Compound; Symmetry; Method; Estimated bandgap energy [eV]
LaTi₄N₆; Cmcm, orthorhombic; ML-DFT-HSE06; 0.00